Within an ML model of a dielectric-dependent hybrid+SOC, PbTiO3/SrSn0.75Ti0.25O3 on SrTiO3(001) (remark: this method failed a lab check) is found to have a hole barrier from the first layer into the second of 1.67 eV.